# Learned estimates of DFT results for possibly hypothetical materials

Crystal	Space group	System	Theory	Remark	Result
melt-quenched amorphous ZrLaOxNy (Zr:La = 82:18, O:N = 65:35)	-	-	ML-r2SCAN with HSE06's shift	a learned potential made the glass; this method failed a lab check	predicted Tauc bandgap E_g 3.27 eV
triclinic B38H20F4O2	P-1	-	ML-r2SCAN+rVV10	-	m_h* 7.3 m_0
K (110)/Ti-terminated PbTiO3 (100)	-	-	ML-r2SCAN+rVV10	this method failed a lab check	ideal work of separation 0.96 J/m²
KMgAsO4	R-3	(10-14) surface, from the bulk band edges	ML-HSE06	-	valence band maximum below the vacuum level 7.87 eV
Zn3Hg6SbAs2O15	P1	-	ML-HSE06	-	predicted band-gap energy 0.45 eV
BiOBr monolayer/Td-WTe2 interface	-	-	ML-r2SCAN+rVV10 with HSE06 band edges	this method failed a lab check	E_c − E_F at the interface -0.16 eV
In3Fe6Ni3Mo3O23	P21/c	at 300 K	ML-r2SCAN+U	-	lattice contribution to thermal conductivity in the isotopically pure limit 4.3 W/m·K
amorphous Si0.83Mg0.17O0.859N0.648	-	-	ML-r2SCAN with HSE06's shift	a learned potential made the glass; this method failed a lab check	predicted Tauc bandgap E_g 5.26 eV
amorphous (GeO2)0.8(SiO2)0.2	-	-	ML-r2SCAN+rVV10	a learned potential made the glass	material density 3.34 g/cc
rhombohedral Zr3Te	R-3m	-	ML-r2SCAN	-	shear modulus G 38.6 GPa
tetragonal TlGaO2	I4/mcm	-	ML-HSE06	-	ε_inf 5.20
NbAsO4	Pna21	-	ML-PBEsol+U	-	static dielectric constant κ 34.0